Surrogate-model predictions

ML-DFT-HSE06 predicts that Sn on Hf's site next to Ti on Hf's site in HfO2 [Pca21] (remark: shallow levels aren't counted) has a trap level E<sub>t</sub> − E<sub>v</sub> (−/3−) of 4.73 eV.

ML-estimated DFT-r2SCAN predicts that V<sub>C</sub>-mediated N<sub>C</sub> diffusion in SiC [#186] (4H, q = 0) has a migration barrier of 3.74 eV.

ML-estimated DFT-HSE06 predicts that lithium in an interstitial position neighboring an iron dopant on an aluminum site (Li<sub>i</sub>–Fe<sub>Al</sub>) in alpha-Al<sub>2</sub>O<sub>3</sub> (remark: shallow levels aren't counted) has a trap level E<sub>t</sub> − E<sub>v</sub> (3+/2+) of 0.08 eV.

ML-DFT-HSE06 predicts that Br on N's site next to P on N's site in BN [F-43m] has an E<sub>bind</sub> for Fermi energy at the conduction band edge (positive if bound) of 0.26 eV.